Machine-learning estimates, not calculations

With estimated HSE06, we obtain for Cd at the Hf position adjacent to Ti at the Hf position in ferroelectric orthorhombic HfO2 an Eb for (Cd_Hf-Ti_Hf)′′ formed from Cd_Hf′′ + Ti_Hf^× (positive if bound) of 0.26 eV.